Machine-learning estimates for known or invented materials.

When trigonal Nd3MgIn2 (space group P-3m1) is calculated with ML-r2SCAN meta-GGA, the Drude plasma energy ħΩ_p is 2.4 eV.
We ran ML-r2SCAN meta-GGA on orthorhombic Ba6Au5Bi (space group Immm) and found that its Drude plasma energy ħΩ_p is 2.9 eV.
When hexagonal Sc3Ni3Pd2Ga (space group P-62m) is calculated with ML-r2SCAN meta-GGA, the Drude plasma energy ħΩ_p is 3.7 eV.
When tetragonal Ta5S2As (space group I4/mcm) is calculated with ML-r2SCAN meta-GGA, the Drude plasma energy ħΩ_p is 3.7 eV.
When orthorhombic Ca2CuNiN2 (space group Pmmm) is calculated with ML-r2SCAN meta-GGA, the Drude plasma energy ħΩ_p is 3.4 eV.
When Ni5Ge3 (space group Cmmm) is calculated with ML-r2SCAN meta-GGA, the r2SCAN plasma frequency is 4.3 eV.
When tetragonal Mg4PdPt15 (space group P4/mmm) is calculated with ML-r2SCAN meta-GGA, the Drude plasma energy ħΩ_p is 5.0 eV.
We ran ML-r2SCAN meta-GGA on cubic Fe3Al3Ge4 (space group Im-3m) and found that its Drude plasma energy ħΩ_p is 2.3 eV.
When rhombohedral Y2Ni16Al (space group R3m) is calculated with ML-r2SCAN meta-GGA, the Drude plasma energy ħΩ_p is 2.9 eV.
When Y12Zn6Au (space group Im-3) is calculated with ML-r2SCAN meta-GGA, the Drude plasma energy ħΩ_p is 1.5 eV.
We ran ML-r2SCAN meta-GGA on T2-Nb5SiB2 and found that its Drude plasma energy ħΩ_p is 3.2 eV.
We ran ML-r2SCAN meta-GGA on hexagonal Y8ZnSn2 (space group P6/mmm) and found that its Drude plasma energy ħΩ_p is 2.0 eV.
We ran ML-r2SCAN meta-GGA on Cu3Au2Ga (space group P4/mmm) and found that its Drude plasma energy ħΩ_p is 7.8 eV.
We ran ML-r2SCAN meta-GGA on monoclinic Sc5Al4Zn4Co3Cu (space group C2) and found that its Drude plasma energy ħΩ_p is 2.2 eV.
When tetragonal La8Cu2IrPd (space group I-4m2) is calculated with ML-r2SCAN meta-GGA, the Drude plasma energy ħΩ_p is 2.0 eV.
We ran ML-r2SCAN meta-GGA on Mo3MnRu4 (space group R-3m) and found that its Drude plasma energy ħΩ_p is 3.5 eV.
We ran ML-r2SCAN, from the Fermi surface on rhombohedral SrHf3Nb2N6 (space group R3m) and found that its average plasma frequency is 3.6 eV.
When Er2Cu4ZnAl3 (space group P-4m2) is calculated with ML-r2SCAN meta-GGA, the Drude plasma energy ħΩ_p is 5.5 eV.
When trigonal MgCd2Sb2 (space group P-3m1) is calculated with ML-r2SCAN+rVV10, the Drude plasma energy ħΩ_p is 1.6 eV.
When orthorhombic Y8In3P2AuS2 (space group Amm2) is calculated with ML-r2SCAN+rVV10, the Drude plasma energy ħΩ_p is 2.6 eV.
When cubic Ti4Ru7Sb6 (space group Im-3m) is calculated with ML-r2SCAN meta-GGA, the Drude plasma energy ħΩ_p is 1.3 eV.
When tetragonal HfZrZnNi (space group I4_1/a) is calculated with ML-r2SCAN meta-GGA, the Drude plasma energy ħΩ_p is 2.5 eV.
We ran ML-r2SCAN meta-GGA on orthorhombic ZrCoSi2 (space group Immm) and found that its Drude plasma energy ħΩ_p is 2.9 eV.
When tetragonal Co2Zn (space group I4/mmm) is calculated with ML-r2SCAN meta-GGA, the Drude plasma energy ħΩ_p is 6.9 eV.